Estimated by a model fitted to DFT

When C2/m Pt3Si(11-1) on R-3m As(0001) is calculated with surrogate r2SCAN+rVV10, the ideal work of separation is 1.55 J/m2. We ran surrogate r2SCAN+rVV10 on hexagonal ZrNi3(0001)/cubic LaRu2(111) and found that its ideal work of separation is 3.44 J/m2. We ran surrogate r2SCAN+rVV10 on gold(111)/sodium tantalate (001) (remark: this method failed a lab check: a work of adhesion's change between two substrates) and found that its ideal work of separation is 0.56 J/m2. We ran surrogate r2SCAN+rVV10 on tetragonal CoPt(001)/monoclinic Pt3Si(10-1) and found that its ideal work of separation is 3.67 J/m2. When hexagonal AuSn(10-11)/fcc copper(100) is calculated with surrogate r2SCAN+rVV10, the ideal work of separation is 2.31 J/m2. We ran surrogate r2SCAN+rVV10 on calcium(001)/zinc oxide (11−20) (remark: this method failed a lab check: a work of adhesion's change between two substrates) and found that its ideal work of separation is 1.81 J/m2. We ran surrogate r2SCAN+rVV10 on hexagonal Ta2AlC(0001)/tetragonal digallium pentatelluride (101) (remark: this method failed a lab check: work of separation) and found that its ideal work of separation is 3.07 J/m2. We ran surrogate r2SCAN+rVV10 on cubic tantalum nitride (100)/hexagonal molybdenum disulfide (0001) (remark: this method failed a lab check: work of separation) and found that its ideal work of separation is 1.1 J/m2. When Pbcn Mo2C(010) on R-3m KErS2(10-14) is calculated with surrogate r2SCAN+rVV10 (remark: this method failed a lab check: work of separation), the ideal work of separation is 1.48 J/m2. When Pnma IrGe(001) on Cmcm HfGe2(001) is calculated with surrogate r2SCAN+rVV10, the ideal work of separation is 2.36 J/m2. When bcc sodium(111)/PbFCl-type barium hydride chloride (001) is calculated with surrogate r2SCAN+rVV10 (remark: this method failed a lab check: work of separation), the ideal work of separation is 0.16 J/m2. When Fm-3m Co2MnGa(110) on R-3c AlF3(11-20) is calculated with surrogate r2SCAN+rVV10 (remark: this method failed a lab check: work of separation), the ideal work of separation is 0.59 J/m2.